This document contains no calculations or measurements, only machine-learned estimates of what each named method would give. Some random noise has been added.

Checked the surrogate r2SCAN best-site segregation energy (interface minus semiconductor interior) for Re2P on Si(001) with Zn at a site normally held by Si at the interface (remark: an idealized interface) and got -2.20 eV.
Method: surrogate r2SCAN; property: segregation energy per dopant atom; structure: the LaGa2/Si(110) interface with Sc at an interstitial site (remark: an idealized interface); value: about -2.01 eV.
The surrogate r2SCAN result for the interfacial segregation energy (energy at the preferred interface site, taking the semiconductor interior as zero) of the Zr2Si/Ge(111) interface with the Sb_Ge substitutional defect (remark: an idealized interface) is -1.5 eV.
The surrogate r2SCAN number for the interfacial segregation energy (energy at the preferred interface site, taking the semiconductor interior as zero) of an extra Cl atom between lattice sites at the interface of amorphous Al2Si2O7 on Ge(001) (remark: an idealized interface; a learned potential made the glass) is -1.9 eV.
With the surrogate r2SCAN functional, the dopant segregation energy (positive if the dopant prefers the semiconductor interior to every interface site) for Al at an interstitial site sitting between the TaC film and the Ge(110) surface (remark: an idealized interface) works out to -2.99 eV.
If surrogate r2SCAN is used for Mg substituting for Si at the interface of K on SiGe(110) (remark: an idealized interface), the resulting segregation energy (best interface site versus semiconductor bulk, negative values favour pile-up) is -1.7 eV.
Going by surrogate r2SCAN, the interface segregation energy for an interface between Pt3In and Si(001) containing Sb occupying one Si site (remark: an idealized interface) should be about -0.69 eV.
In the case of one Mn atom in an interstitial position at the junction of Lu and SiGe(110) (remark: an idealized interface), the dopant segregation energy from surrogate r2SCAN is about -2.5 eV.
System: an interstitial Mn atom at the boundary between Si(110) and a film of PtTe2 (remark: an idealized interface); functional: surrogate r2SCAN; interface segregation energy (lowest-energy interface site minus semiconductor bulk site): -1.1 eV.
Using surrogate r2SCAN, we find that the interface segregation energy (lowest-energy interface site minus semiconductor bulk site) for ScZn on Si(001) with Ti at an interstitial site at the interface (remark: an idealized interface) is -2.63 eV.
At the surrogate r2SCAN level, the interfacial segregation energy for a single Fe interstitial at the junction of Au and Ge(111) (remark: an idealized interface) is -1.7 eV.
System: interstitial O at the Yb (fcc)/Si(001) interface (remark: an idealized interface); functional: surrogate r2SCAN; segregation energy (best interface site versus semiconductor bulk, negative values favour pile-up): about -1.5 eV.
Note that the surrogate r2SCAN interfacial segregation energy (energy at the preferred interface site, taking the semiconductor interior as zero) for the Sn-on-Si substitution located at the SiGe(001)/CoSi2 boundary (remark: an idealized interface) is about -0.3 eV.
With surrogate r2SCAN, the best-site segregation energy for an interstitial Hf atom at the interface between W and Si(110) (remark: an idealized interface) is -2.8 eV.
Turning to Au at an interstitial site sitting between the Nb3Pt (relaxed from COD 1538015) film and the Si(110) surface (remark: an idealized interface), the surrogate r2SCAN segregation energy (best interface site versus semiconductor bulk, negative values favour pile-up) amounts to -2.44 eV.
